Output of a DFT surrogate for real and hypothetical materials (not first-principles results).

We ran ML-r2SCAN+rVV10 on the hafnium diselenide monolayer/copper(111) interface and found that its unrelaxed work of separation W<sub>sep</sub> is 0.88 J m-2.
When monolayer HfS2 on Al(100) is calculated with ML-r2SCAN+rVV10, the unrelaxed work of separation W<sub>sep</sub> is 0.39 J m-2.
We ran ML-r2SCAN+rVV10 on the bismuth oxyiodide monolayer/arsenic(0001) interface and found that its unrelaxed work of separation W<sub>sep</sub> is 0.23 J m-2.
When monolayer MoSi2N4 on CoSi2(110) is calculated with ML-r2SCAN+rVV10, the unrelaxed work of separation W<sub>sep</sub> is 0.34 J m-2.
We ran ML-r2SCAN+rVV10 on the bismuth oxybromide monolayer/Td-WTe<sub>2</sub> interface and found that its unrelaxed work of separation W<sub>sep</sub> is 0.21 J m-2.
When the gallium telluride monolayer/rhodium(110) interface is calculated with ML-r2SCAN+rVV10, the unrelaxed work of separation W<sub>sep</sub> is 1.67 J m-2.
We ran ML-r2SCAN+rVV10 on the antimonene monolayer/titanium(10-10) interface and found that its unrelaxed work of separation W<sub>sep</sub> is 5.03 J m-2.
When the h-BN monolayer/ruthenium dioxide (110) interface is calculated with ML-r2SCAN+rVV10, the unrelaxed work of separation W<sub>sep</sub> is 0.42 J m-2.